# Approximate values from a learned model for known or invented materials (not calculations)

## Cd8(NH2)3(OH)2F11 in P1
ML-DFT-r2SCAN results
electronic permittivity by r2SCAN: 2.86

## TiPdSn in F-43m
ML-DFT-HSE06 results
electronic permittivity: 19.9

## Li7 O6 Sb1 in R3, #146
ML-DFT-HSE06 results
electronic permittivity: 2.92

## La1 Na2 O4 in C2/c, #15
ML-DFT-HSE06 results
electronic permittivity: 2.95

## hexagonal praseodymium hydroxide
ML-DFT-r2SCAN results
electronic permittivity: 3.15

## CsFeBr<sub>3</sub>·2H<sub>2</sub>O in Pcca, #54
ML-DFT-HSE06 results
electronic permittivity: 2.94

## CsPO2S in P-1
ML-DFT-HSE06 results
electronic permittivity: 2.63

## EuLa2O4 in Pbcn
ML-r2SCAN and HSE06 results
electronic permittivity: 4.51